Estimated by a model fitted to DFT

{"formula": "monoclinic HfO2", "case": "complex of Si at a site normally held by O and Ta occupying one Hf site at nearest-neighbour separation", "xc": "ML-HSE06", "remark": "shallow levels aren't counted", "transition level above valence band (-1/-2) [eV]": 5.22}
{"formula": "4H-SiC", "sg": "P63mc", "case": "empty C lattice site and Sb at a site normally held by Si on neighbouring sites", "xc": "ML-HSE06", "energy released by the reaction Sb_Si(+1) + v_C(+2) → Sb_Si–v_C(+3) [eV]": 0.04}